Values estimated by a neural network for real and hypothetical materials.

1. Mn2VBr6 in C2/m: ML-HSE06 predicted bandgap 3.70 eV
2. Ag2CdGeS4 in Pc: ML-r2SCAN+rVV10 E_form -0.43 eV/atom
3. Mo3Sn gate on Al2O3, interfacial oxygen 4.5 nm⁻²: ML-r2SCAN (remark: a learned potential made the glass) unrelaxed W_sep 1.81 J/m²
4. ZnAs2Cl2 in P2/m: ML-r2SCAN CBM effective mass 0.47 mₑ
5. Ag2La2O2TeS in #99: ML-r2SCAN static ε_r 22.3
6. SrY7In2O3 in P6mm, (20-21) surface: ML-r2SCAN+rVV10 work function Φ 3.15 eV
7. RhBiLa2O6 in #14: ML-HSE06 predicted bandgap 2.51 eV
8. Pd6MnMg2Li in #162: ML-r2SCAN G-modulus 43.2 GPa